Machine-learning estimates, not calculations

| Compound | Method | Remark | Result |
|---|---|---|---|
| Li<sub>3</sub>P (10-10) covered by Cs (111) | surrogate r2SCAN+rVV10 | this method failed a lab check: work of separation | ideal work of separation (W<sub>sep</sub>) 0.29 J/m2 |
| Ti<sub>3</sub>B<sub>4</sub> (001) covered by IrGe<sub>4</sub> (10-10) | surrogate r2SCAN+rVV10 | - | ideal work of separation (W<sub>sep</sub>) 2.95 J/m2 |
| Fd-3m ZrMo2(111) on Fm-3m NdSb(100) | surrogate r2SCAN+rVV10 | - | ideal work of separation (W<sub>sep</sub>) 2.57 J/m2 |
| CsHgF<sub>3</sub> (100) covered by Re (0001) | surrogate r2SCAN+rVV10 | this method failed a lab check: work of separation | ideal work of separation (W<sub>sep</sub>) 2.14 J/m2 |
| Na<sub>2</sub>Se (111) covered by ZrS<sub>2</sub> (0001) | surrogate r2SCAN+rVV10 | - | ideal work of separation (W<sub>sep</sub>) 0.3 J/m2 |
| Pm-3m Sr3SnO(110) on Im-3m Mo(110) | surrogate r2SCAN+rVV10 | - | ideal work of separation (W<sub>sep</sub>) 1.39 J/m2 |
| Ti<sub>5</sub>Si<sub>3</sub> (10-10) covered by Ba<sub>3</sub>SnO (100) | surrogate r2SCAN+rVV10 | - | ideal work of separation (W<sub>sep</sub>) 1.92 J/m2 |
| Ni<sub>2</sub>Si (210) (Co2Si type) with a Ti (0001) overlayer | surrogate r2SCAN+rVV10 | this method has passed no lab check, and failed one on pairs that react | separation work 4.65 J/m2 |